Machine-learning estimates, not calculations

ML-predicted HSE06 predicts that a nearest-neighbor pair of a Sr_Al substitution and a Cd_Al substitution in θ-Al2O3 has a pair binding energy for a Fermi level at the valence band's top of 0.17 eV.
ML-estimated HSE06 predicts that interstitial Cl with charge +3 in ZrO2 [P21/c] (monoclinic) has a hopping barrier for long-range diffusion of 2.48 eV.
ML-estimated HSE06 gives interstitial Co next to interstitial O in monoclinic HfO2 (remark: shallow levels aren't counted) a ε(+1/0) referenced to the valence band edge of 2.02 eV.
surrogate HSE06 predicts that P substituting for N next to a Ni interstitial in wurtzite GaN [P63mc] has a binding energy associated with P_N(0) + Ni_i(0) → P_N–Ni_i(0) of 0.26 eV.
surrogate HSE06 predicts that a complex of substitutional Bi on the Si sublattice and a N interstitial in 4H-SiC [P63mc] has a binding energy when E_F lies at the valence band's top of -0.7 eV.
ML-HSE06 gives a complex of a Mg_Si substitution and a Cu interstitial in alpha-quartz SiO2 [P3221] a reaction energy gain for Mg_Si(-2) + Cu_i(+1) → Mg_Si–Cu_i(-1) of 2.9 eV.
ML-estimated HSE06 predicts that an As atom occupying a Ga site next to Sr on the Ga site in zinc-blende GaAs has a binding energy with pair and constituents neutral of 1.25 eV.
ML-predicted HSE06 gives a vacancy of In next to interstitial Ni in zinc-blende InP an energy gain upon v_In(0) + Ni_i(+1) → v_In–Ni_i(+1) of 1.53 eV.
ML-HSE06 gives a vacant N site adjacent to Li at an interstitial site in wurtzite AlN a binding energy (positive if they attract) (Fermi level at the conduction band's bottom) of 2.75 eV.
surrogate HSE06 gives Nb_int in the 0 charge state in silicon a migration barrier of 2.31 eV.
surrogate HSE06 predicts that a Cr atom at an interstitial site beside Si at a Hf site in Hf0.5Zr0.5O2 in hafnia's polar orthorhombic form, with Hf and Zr in alternate (001) planes has an energy lowering upon pairing, Si_Hf(0) + Cr_i(+3) → Si_Hf–Cr_i(+3) of 1.6 eV.
surrogate HSE06 predicts that the La-on-Si substitution directly beside an extra Li atom between lattice sites in β-Si3N4 [P63/m] (remark: shallow levels aren't counted) has a ε(+2/+1) referenced to the valence band edge of 0.06 eV.
estimated HSE06 gives a complex of silver in place of one germanium atom and a F_i interstitial in diamond-cubic Ge [Fd-3m] an energy released by the reaction Ag_Ge(-1) + F_i(+1) → Ag_Ge–F_i(0) of 0.81 eV.
surrogate HSE06 predicts that Ca on Ga's site next to interstitial Ni in β-Ga2O3 [C2/m] (remark: shallow levels aren't counted) has a 0/-1 thermodynamic level (from VBM) of 3.62 eV.